Properties predicted by machine learning for real and hypothetical materials (not simulated directly).

formula & symmetry & system & functional & remark & transition level above valence band (+1/0) [eV] \\
\hline
tungsten sulfoselenide & P$\bar{6}$m2, hexagonal & Se-site I & ML-DFT-HSE06 & further charges may be stable & 1.16 \\
Na$_{14}$Cd$_{2}$O$_{9}$ & P$\bar{3}$, trigonal & O-site N & ML-DFT-HSE06 & further charges may be stable & 0.85 \\